cubic Ca6Al2ON (space group No. 225) by ML-DFT-r2SCAN => color coordinate L* 61.8
monoclinic Y4BiSeS2 (space group No. 10) by ML-DFT-r2SCAN => unscreened plasma energy of the conduction electrons 3.32 eV
orthorhombic AlSe2 (space group No. 63) by ML-DFT-r2SCAN => reflectance at 633 nm 28.1 %
monoclinic SrBi2O4 (space group No. 12), (001) slab, from the bulk band edges by ML-DFT-r2SCAN => electron affinity (EA) 2.18 eV
MnFeB2 (space group P3m1) by ML-DFT-r2SCAN => lowest free-carrier plasma energy 3.39 eV
orthorhombic CsFe3Ag2Br9 (space group No. 62) by ML-r2SCAN+U+rVV10 and HSE06 => strongest infrared line wavenumber 175 1/cm
BaCaMgSbAs (space group Cmc21) by ML-r2SCAN+rVV10 => frequency of the highest longitudinal optical (LO) mode at the Γ point 289 1/cm
SrAu2GeSeS3 (space group P1) by ML-r2SCAN+rVV10 and r2SCAN => thin-film piezo coefficient e31f (max.) 0.66 C/m²